| crystal | space group | system | functional | remark | result |
|---|---|---|---|---|---|
| elemental silicon | Fd3̄m, No. 227 | Te_Si | ML-r2SCAN with HSE06 band edges | further charges may be stable | transition level above valence band (+1/0) 0.99 eV |
| Mg₂V₂Se₅ | R3̄m, No. 166 | - | ML-r2SCAN+rVV10 | - | estimated band gap 0.00 eV |
| Cu₄Sb₂TeSe | P2/m, No. 10 | - | ML-r²SCAN | - | bulk modulus 76 GPa |
| single-layer MoS₂ contacted by W(110) | - | - | ML-r2SCAN+rVV10 | - | unrelaxed work of separation 1.91 J/m² |
| amorphous Co70B27Nb3 | - | - | ML-r²SCAN | a learned potential made the glass | density 8.21 g/cm³ |
| Sr₂Bi₂O₂Te₃ | Amm2, No. 38 | - | ML-r²SCAN | - | bulk modulus 35.4 GPa |
| Ba₂Ga₆O₁₁ | Pnnm, No. 58 | N_O | ML-r2SCAN with HSE06 band edges | further charges may be stable | transition level above valence band (0/-1) 1.99 eV |
| amorphous As70Sr30 oxide | - | - | ML-r²SCAN | a learned potential made the glass | formation energy -2.22 eV/atom |
| Tl₂Mn₃F₈ | Cmmm, No. 65 | (131) slab | ML-r2SCAN+U+rVV10 | - | surface energy 0.50 J/m² |
| Y in the Ti matrix (T = 550 K) | - | - | ML-r²SCAN | - | free energy of segregation to grain boundaries -0.27 eV |
| monoclinic XeF₃(010) on an orthorhombic BaSiN₂(010) substrate | - | - | ML-r2SCAN+rVV10 | this method failed a lab check | work of separation 1.46 J/m² |
| C32H40N2O4 | P1 | at 300 K | ML-r²SCAN | - | isotopically pure lattice thermal conductivity 1.46 W/(m K) |